SnFeTi$_{4}$O$_{11}$ [P1] / ML-r2SCAN+U / effective mass of holes: 36 mₑ